{"compound": "Ga0.33Te0.67 glass", "method": "ML-r²SCAN+D3", "remark": "a learned potential made the glass", "predicted band gap excluding tail states [eV]": 1.1}
{"compound": "BeP2(110) on a PtF4(100) substrate", "method": "ML-r²SCAN+rVV10 with HSE06 band edges", "valence band step from PtF4 to BeP2 [eV]": 1.2}
{"compound": "LaYO3", "space_group": "P21/c", "method": "ML-r²SCAN+rVV10, averaged at 300 K", "average hole effective mass [mₑ]": 4}
{"compound": "Ge0.11Si0.06As0.22Te0.19Se0.42 glass", "method": "ML-r²SCAN+D3", "remark": "a learned potential made the glass", "E_form [eV/atom]": -0.1}
{"compound": "TaCd3", "space_group": "Pm-3m", "system": "(110) surface", "method": "ML-r²SCAN", "surface energy σ [J/m2]": 1.4}
{"compound": "B3Nb2Ti7V3", "space_group": "Fm-3m, No. 225", "system": "(110) facet", "method": "ML-r²SCAN", "surface energy σ [J/m2]": 2.3}
{"compound": "CaDyPd2S2", "space_group": "P1, No. 1", "method": "ML-HSE", "remark": "4f levels left out", "predicted band gap [eV]": 0.0}
{"compound": "TiZn3", "space_group": "Pm-3m, No. 221", "system": "(111) facet", "method": "an ML model of the study of adsorption in HSE06 (starting from r²SCAN+rVV10's structures)", "E_ad of O using HSE06 [eV]": -1.6}